Predictions of a model fitted to DFT for known or invented materials

With ML-r²SCAN+rVV10 with HSE06 band edges, we obtain for BAs(111)A with a BaSe(100) overlayer, fit 2 a valence band offset E_v(film) − E_v(substrate) of -1.66 eV.
With ML-r²SCAN+rVV10 with HSE06 band edges, we obtain for CuGaSe2(110) with a PbSe(110) overlayer a valence band offset E_v(film) − E_v(substrate) of 0.06 eV.
Calculations on PbSe(111) with an Ag3PO4(110) overlayer with ML-r²SCAN+rVV10 with HSE06 band edges yield a valence band offset E_v(film) − E_v(substrate) of -1.34 eV.
With ML-r²SCAN+rVV10 with HSE06 band edges, we obtain for ZnSnSb2(100) with a CaAgP(10-10) overlayer, fit 3 a valence band offset E_v(film) − E_v(substrate) of 0.24 eV.
Calculations on PbSe(110) with a GaAs(110) overlayer with ML-r²SCAN+rVV10 with HSE06 band edges yield a valence band offset E_v(film) − E_v(substrate) of 0.19 eV.
With ML-r²SCAN+rVV10 with HSE06 band edges, we obtain for Pb2ZrTiO6(100) [perovskite (110)] with a Sc4C3(110) overlayer a valence band offset E_v(film) − E_v(substrate) of 2.89 eV.
Calculations on C2/c Bi2Ti4O11(201) on P-3m1 Tm2O2S(0001) with ML-r²SCAN+rVV10 with HSE06 band edges (remark: 4f levels left out) yield a valence band offset E_v(film) − E_v(substrate) of -1.11 eV.
Calculations on SrO(100) with a NaLuS2(0001) overlayer with ML-r²SCAN+rVV10 with HSE06 band edges yield a valence band offset E_v(film) − E_v(substrate) of 0.57 eV.
Calculations on Ge(111) with a ZnSnP2(100) overlayer, fit 2 with ML-r²SCAN+rVV10 with HSE06 band edges yield a valence band offset E_v(film) − E_v(substrate) of -0.68 eV.
With ML-r²SCAN+rVV10 with HSE06 band edges, we obtain for Cmce KO(110) on R-3m NaHF2(01-12) a valence band offset E_v(film) − E_v(substrate) of 5.50 eV.
Calculations on I4/mmm RbAgO(100) on R-3m Sr3P2O8(0001) with ML-r²SCAN+rVV10 with HSE06 band edges yield a valence band offset E_v(film) − E_v(substrate) of 1.31 eV.
With ML-r²SCAN+rVV10 with HSE06 band edges, we obtain for CsF(100) with a CaF2(111) overlayer a valence band offset E_v(film) − E_v(substrate) of -1.44 eV.
Calculations on tetragonal HfO2(100) with a CuBSe2(101) overlayer, fit 2 with ML-r²SCAN+rVV10 with HSE06 band edges yield a valence band offset E_v(film) − E_v(substrate) of 3.09 eV.
Calculations on Fm-3m CaF2(111) on Fm-3m KI(100) with ML-r²SCAN+rVV10 with HSE06 band edges yield a valence band offset E_v(film) − E_v(substrate) of -3.62 eV.
Calculations on Ga2AsP(100) [zincblende (110)] with a Ca3SiO(001) overlayer with ML-r²SCAN+rVV10 with HSE06 band edges yield a valence band offset E_v(film) − E_v(substrate) of 0.79 eV.
With ML-r²SCAN+rVV10 with HSE06 band edges, we obtain for Pcca BiGaO3(100) on F-43m BeSe(110) a valence band offset E_v(film) − E_v(substrate) of -1.77 eV.